* Li4Tb3DyO8 (space group Cmm2): ML-DFT-r2SCAN (remark: 4f levels left out) estimated logarithmic volume derivative of the minimum direct bandgap -1.9 eV
* trigonal Li<sub>2</sub>TiTe<sub>2</sub>H<sub>6</sub>O<sub>8</sub> (space group P3m1): ML-r2SCAN+rVV10 estimated logarithmic volume derivative of the minimum direct bandgap 1.3 eV
* trigonal LaAgZnF<sub>6</sub> (space group P-31c): ML-DFT-r2SCAN estimated logarithmic volume derivative of the minimum direct bandgap 1.6 eV
* monoclinic SrCaZr<sub>2</sub>O<sub>6</sub> (space group Pm): ML-DFT-r2SCAN estimated logarithmic volume derivative of the minimum direct bandgap -2.1 eV
* Ba2Ca3Ga14SbP25 (space group R3m): ML-DFT-r2SCAN estimated logarithmic volume derivative of the minimum direct bandgap -1.3 eV
* orthorhombic SrTm<sub>2</sub>O<sub>4</sub> (space group Pnma): ML-DFT-r2SCAN (remark: 4f levels left out) estimated logarithmic volume derivative of the minimum direct bandgap 0.4 eV
* EuMn(CO3)2 (space group R-3): ML-DFT-r2SCAN estimated logarithmic volume derivative of the minimum direct bandgap 3.9 eV
* Cr3SnAs6O25 (space group Pm): ML-DFT-r2SCAN estimated logarithmic volume derivative of the minimum direct bandgap -0.6 eV